Estimated by a model fitted to DFT

Q: What does estimated r2SCAN+rVV10 give for Ca(001) on Ga2O3(010) (β-gallia structure) (remark: this method failed a lab check: a work of adhesion's change between two substrates)?
A: The work of separation W_sep is 3.06 J/m².

Task: estimate the estimated r2SCAN+rVV10 result for a film of hexagonal NbAu2(10-10) on tetragonal FeF2(101) (remark: this method failed a lab check: work of separation).
Answer: work of separation W_sep 2.37 J/m²

Task: estimate the estimated r2SCAN+rVV10 result for La(111) on Al-ended Nb2AlC(0001) (211 MAX structure) (remark: this method has passed no lab check, and failed one on pairs that react).
Answer: work of separation W_sep 2.47 J/m²

Q: What does estimated r2SCAN+rVV10 give for Pnma Ir3Si4(100) on P42/nmc ZrO2(001) (remark: this method failed a lab check: work of separation)?
A: The work of separation W_sep is 1.79 J/m².

Task: estimate the estimated r2SCAN+rVV10 result for a film of cubic Li3Sb(111) on rhombohedral Sr2NI(11-20).
Answer: work of separation W_sep 0.74 J/m²

Task: estimate the estimated r2SCAN+rVV10 result for a film of tetragonal Ta2Si(211) on fcc Cu(100).
Answer: work of separation W_sep 3.87 J/m²

Task: estimate the estimated r2SCAN+rVV10 result for a film of rhombohedral CuGaO2(01-12) on orthorhombic GeSe(100).
Answer: work of separation W_sep 0.53 J/m²

Task: estimate the estimated r2SCAN+rVV10 result for a film of orthorhombic LaYO3(001) on spinel ZnRh2O4(110).
Answer: work of separation W_sep 2.77 J/m²